Rough figures, taken from calculations and perturbed at random

Formula & Space group & System & Theory & Remark & Result \\
\hline
GeO2 & P42/mnm & W interstitial in charge state +6, rutile & approximate r2SCAN & r2SCAN's barrier changed by -0.87 eV from the smaller supercell to the larger, so it may not be converged in the cell's size; In r2SCAN a form with the displaced host atom further from the guest, or the host further rearranged, lies up to 0.9 eV below the lowest compact form & activation energy for migration (along [0 0 1]) 2.26 eV \\
CaF2 & - & interstitial Ge atom with charge +2, fluorite-type & approximate r2SCAN & r2SCAN's barrier changed by -0.34 eV from the smaller supercell to the larger, so it may not be converged in the cell's size & migration energy (in all three dimensions) 1.74 eV \\
zinc-blende ZnSe & - & +1 state of interstitial Ti, unpaired electrons: 3 & approximate r2SCAN & The search reached its limit of time before it had tried every likely hop, so a lower path is likelier than usual; If the spin changes on the way, to 1 unpaired electrons, the barrier in r2SCAN could be as low as 1.28 eV & migration barrier (in all three dimensions) 1.45 eV \\
GaP & - & interstitial La with charge +3, zinc-blende & approximate r2SCAN & - & long-range migration barrier (in all three dimensions) 0.6 eV \\
TiO2 & P42/mnm & Sr_Ti–V_Ti complex with charge -6, rutile & approximate r2SCAN & The guest and the vacancy have formal charges of one sign, so they may repel, and be kept together only by the definition & migration barrier (in all three dimensions) 2.07 eV \\
Hf0.5Zr0.5O2 in hafnia's polar orthorhombic form, with Hf and Zr in alternate (001) planes & - & Co_i(+3) & approximate r2SCAN & At the highest saddle the closed shell isn't the lowest electronic state; If the spin changes on the way, to 2 unpaired electrons, the barrier in r2SCAN in the smaller cell could be as low as 3.18 eV; If the spin changes on the way, to 4 unpaired electrons, the barrier in r2SCAN could be as low as 2.86 eV; If the spin changes on the way, to 4 unpaired electrons, the barrier in HSE06 could be as low as 2.88 eV & activation energy for migration (along [1 0 0]) 3.53 eV \\
ZnTe & - & interstitial Mg atom in the +2 charge state, zinc-blende & approximate HSE06 & - & migration barrier (in all three dimensions) 0.78 eV \\
LaAlO3 & - & Ta atom at an interstitial site carrying total charge +2, rhombohedral, unpaired electrons: 1 & approximate r2SCAN & - & long-range migration barrier (in all three dimensions) 1.58 eV \\
WS2 & P63/mmc & interstitial Cr atoms in charge state +1, bulk 2H, unpaired electrons: 5 & approximate r2SCAN & - & diffusion barrier (within the (0 0 1) plane) 0.84 eV \\
SnO2 & - & W_Sn bound to a nearest-neighbour Sn vacancy carrying total charge -2, rutile & approximate r2SCAN & - & diffusion barrier (along [0 0 1]) 4.28 eV \\
hexagonal La2O3 & - & Ti atom at an interstitial site [+4] & approximate r2SCAN & The lowest form's or the saddle's largest moves, in the smaller cell and then in HSE06, add up to over 0.8 Å, so HSE06's value is less sure & migration barrier (within the (0 0 1) plane) 0.95 eV \\
zinc-blende BAs & - & Hf atom at an interstitial site with charge 0 & approximate HSE06 & - & migration energy (in all three dimensions) 2.26 eV \\
CdTe & F-43m & As migration by the interstitial mechanism, zinc-blende, charge +1 & approximate r2SCAN & - & diffusion barrier (in all three dimensions) 1.27 eV \\
SiGe & F-43m & interstitial Mg diffusion, ordered zinc-blende, charge +2 & approximate r2SCAN & - & migration enthalpy (in all three dimensions) 0.92 eV \\
β-Ga2O3 & - & As interstitial in the +3 charge state & approximate HSE06 & - & hopping barrier for long-range diffusion (along [0 1 0]) 1.12 eV \\
β-Si3N4 & - & Al interstitial [+3] & approximate HSE06 & - & migration barrier (along [0 0 1]) 0.27 eV \\
MgO & Fm-3m & copper migration by the vacancy mechanism, rock-salt, on Mg's site, paired with a vacancy of Mg, charge -2, unpaired electrons: 1 & approximate r2SCAN & The lowest form has the vacancy as far from the guest as the definition allows, so they may repel, and be kept together only by the definition & migration energy (in all three dimensions) 1.79 eV \\
Al2O3 & - & Fe_int, q = +3, corundum, unpaired electrons: 1 & approximate r2SCAN & 1 of the search's elastic bands or relaxations gave no result, which could hide a lower path; If the spin changes on the way, to 3 unpaired electrons, the barrier in r2SCAN in the smaller cell could be as low as 3.35 eV; If the spin changes on the way, to 5 unpaired electrons, the barrier in r2SCAN could be as low as 2.87 eV; In HSE06 the form with 5 unpaired electrons is 0.38 eV lower, and its own barrier is 2.80 eV & energy barrier for diffusion (excluding formation) (along [0 0 1]) 4.08 eV \\
HfO2 & Pca21 & interstitially diffusing W with charge +6, polar orthorhombic & approximate r2SCAN & - & energy barrier for diffusion (excluding formation) (along [0 0 1]) 2.71 eV \\
ZrSiO4 & I41/amd & fluorine migration by the interstitial mechanism, zircon-type, charge +1 & approximate HSE06 & At the highest saddle the closed shell isn't the lowest electronic state & hopping barrier for long-range diffusion (along [0 1 0]) 2.25 eV \\
Ru & - & Zr_Ru with a neighbouring V_Ru, hcp & approximate r2SCAN & - & migration barrier (in all three dimensions) 2.79 eV \\
In2O3 & Ia-3 & K migration by the interstitial mechanism, bixbyite, charge +1 & approximate r2SCAN & - & diffusion barrier (in all three dimensions) 1.94 eV \\
Cu & - & N on interstitial sites, fcc & approximate r2SCAN & - & energy barrier for diffusion (excluding formation) (in all three dimensions) 0.59 eV \\
WSe2 & - & interstitial Mo atom [+1], bulk 2H, unpaired electrons: 5 & approximate r2SCAN & - & diffusion barrier (within the (0 0 1) plane) 0.37 eV \\
SiC & - & -1 state of Au in interstitial configuration, 4H & approximate r2SCAN & - & hopping barrier for long-range diffusion (within the (0 0 1) plane) 1.37 eV \\
zinc-blende GaAs & - & -4 state of Ga-site Mg with an adjacent Ga vacancy & approximate r2SCAN & The guest and the vacancy have formal charges of one sign, so they may repel, and be kept together only by the definition; In r2SCAN a form with the empty site further from the guest, or the host further rearranged, lies up to 0.2 eV below the lowest compact form; The r2SCAN search in 216 sites also met a path whose top is at only about 1.8 eV & energy barrier for diffusion (excluding formation) (in all three dimensions) 1.24 eV \\
GaSb & F-43m & Sn interstitial in the +2 charge state, zinc-blende & approximate HSE06 & - & hopping barrier for long-range diffusion (in all three dimensions) 1.29 eV \\
InGaZnO4 & - & Ti on interstitial sites with charge +4, ordered crystalline & approximate r2SCAN & In r2SCAN a form with the displaced host atom further from the guest, or the host further rearranged, lies up to 0.9 eV below the lowest compact form & migration barrier (along [0 1 0]) 1.7 eV \\
Y2O3 & Ia-3 & Ta migration by the interstitial mechanism, bixbyite, charge +2, unpaired electrons: 3 & approximate HSE06 & If the spin changes on the way, to 1 unpaired electrons, the barrier in r2SCAN could be as low as 2.12 eV; If the spin changes on the way, to 1 unpaired electrons, the barrier in HSE06 could be as low as 2.26 eV & kinetic barrier to long-range diffusion (in all three dimensions) 2.24 eV \\
AlN & - & Al-site Be with an adjacent Al vacancy carrying total charge -4, wurtzite & approximate HSE06 & The guest and the vacancy have formal charges of one sign, so they may repel, and be kept together only by the definition & hopping barrier for long-range diffusion (within the (0 0 1) plane) 2 eV \\
Ti & P63/mmc & vacancy-mediated Pd diffusion, hcp, on Ti's site, paired with a vacancy of Ti & approximate r2SCAN & - & migration barrier (within the (0 0 1) plane) 1.31 eV \\
HfO$_4$Si & I4$_1$/amd & vanadium interstitial migration, zircon-type, q = +2, unpaired electrons: 3 & approximate HSE & - & energy barrier for migration along [0 0 1] 1.21 eV \\